Approximate values from a learned model for real and hypothetical materials (not simulated directly).

Formula, Space group, System, Theory, Remark, Result
Zr4GeAg7, I212121, "Ag migration by the interstitial mechanism, path: the easiest", ML-r2SCAN on a learned potential's paths, -, activation energy for migration 0.16 eV
Ca3O6PtZn, R-3c, Li at the Ca position, ML-DFT-HSE06, further charges may be stable, (0/−) defect level above the top of the valence band 0.49 eV
Rh(111) on InTaO4(−111) (wolframite structure), -, -, ML-r2SCAN+rVV10 with HSE06 band edges, -, n-type barrier height 2.34 eV
Mo(Se2O5)(SeO4), Cc, -, ML-r2SCAN+U, -, m_h* 7.1 m_0
NaF (100)/Mg2Ge (110) stack, -, -, ML-r2SCAN+rVV10, this method failed a lab check, ideal work of separation 0.46 J/m2
monolayer HfS2 on Mo(110), -, -, ML-r2SCAN+rVV10 with HSE06 band edges, this method failed a lab check, n-type barrier height 0.41 eV
O6Sr3W, R-3, N at the O position, ML-r2SCAN with HSE06 band edges, further charges may be stable, (0/−) defect level above the top of the valence band 1.94 eV
"interface of Ge with AlxGa1−xP (x = 0.125), (001) orientation, at the in-plane lattice constant of InP", -, -, ML-HSE06+SOC, this method failed a lab check, valence band discontinuity ΔE_v (positive if higher in the first layer) 0.76 eV
RaTe3Zr (10-10) surface, P6_3/mmc, -, ML-r2SCAN+rVV10, -, specific surface energy 0.33 J/m2
MgTa4C5, P6/mmm, (10-12) surface, ML-DFT-r2SCAN, -, work function Φ 4.03 eV
AgBaLiS4Si, P1, -, ML-DFT-r2SCAN, -, electron band mass 0.47 m_0
amorphous Ti62W23Ta15 oxide, -, -, ML-r2SCAN with HSE06's shift, a learned potential made the glass; this method failed a lab check, predicted band gap energy by the Tauc method 4.02 eV